* In2Ga3P3S3 (space group Pmm2, #25): ML-r²SCAN (remark: without LO-TO splitting) highest zone-center phonon frequency 402 cm-1